Rough figures, taken from calculations and perturbed at random

wurtzite GaN in P63mc, Sc on Ga's site next to Sn on Ga's site; approximate HSE06 hybrid DFT; binding energy of the complex (neutral pair from neutral constituents, positive if bound): 0.06 eV
wurtzite AlN in P63mc, C on N's site next to Ge on Al's site; approximate HSE06 hybrid DFT; binding energy of the complex (C(N)′ + Ge(Al)^{•} → (C(N)-Ge(Al))^{×}, positive if bound): 1.59 eV
α-quartz silicon dioxide in P3221, Hf-Sn pair (Hf(Si)–Sn(Si)); approximate HSE06 hybrid DFT; binding energy of the complex (EF = Ev + Eg/2, positive if bound): -0.46 eV
4H-SiC in P63mc, O on C's site next to O on C's site; approximate HSE06 hybrid DFT; binding energy of the complex (O(C)^{×} + O(C)^{×} → (O(C)-O(C))^{×}, positive if bound): 1.42 eV
monoclinic hafnia in P21/c, Sn-N pair (Sn(Hf)–N(i)); approximate HSE06 hybrid DFT (remark: N_i can rearrange into a lower defect); binding energy of the complex (Sn(Hf)^{×} + N(i)′ → (Sn(Hf)-N(i))′, positive if bound): 0.19 eV
beta-gallium(III) oxide, C-Ca pair (C(O)–Ca(Ga)); approximate HSE06 hybrid DFT (remark: the host may rearrange around C_O–Ca_Ga(+3); C_O–Ca_Ga(+3) may not be converged; C_O(+5) may not be converged); binding energy of the complex (Fermi level at the host's own trapped hole's level, positive if bound): 0.27 eV
h-boron nitride in P63/mmc, Al-Be pair (Al(B)–Be(B)); approximate HSE06 hybrid DFT; binding energy of the complex (Al(B)^{×} + Be(B)^{×} → (Al(B)-Be(B))^{×}, positive if bound): 0.51 eV
gallium(III) arsenide (GaAs), Ga-Ga pair (Ga(As)–Ga(As)); approximate HSE06 hybrid DFT; binding energy of the complex (Ga(As)′ + Ga(As)′ → (Ga(As)-Ga(As))′′, positive if bound): 0.93 eV
m-zirconium dioxide, Mg-F pair (Mg(Zr)–F(i)); approximate HSE06 hybrid DFT (remark: Mg_Zr–F_i(-1) can rearrange into a lower defect; Mg_Zr–F_i can rearrange into a lower defect; F_i can rearrange into a lower defect); binding energy of the complex (Mg(Zr)^{×} + F(i)′ → (Mg(Zr)-F(i))′, positive if bound): 1.3 eV
2H-molybdenum disulphide, N-Se pair (N(S)–Se(S)); approximate HSE06 hybrid DFT; binding energy of the complex (N(S)^{×} + Se(S)^{×} → (N(S)-Se(S))^{×}, positive if bound): 0.08 eV
alpha-aluminum oxide, Mg-Y pair (Mg(Al)–Y(Al)); approximate HSE06 hybrid DFT; binding energy of the complex (Mg(Al)′ + Y(Al)^{×} → (Mg(Al)-Y(Al))′, positive if bound): -0.29 eV
wurtzite ZnO in P63mc, F on O's site next to Na on Zn's site; approximate HSE06 hybrid DFT (remark: a level of Na_Zn may be missing); binding energy of the complex (F(O)^{•} + Na(Zn)′ → (F(O)-Na(Zn))^{×}, positive if bound): 0.99 eV
ordered Hf0.5Zr0.5O2 in Pc, vacancy-vacancy pair (V(O)–V(O)), alloy in an ordered configuration; approximate HSE06 hybrid DFT; binding energy of the complex (V(O)′ + V(O)′ → (V(O)-V(O))′′, positive if bound): 0.24 eV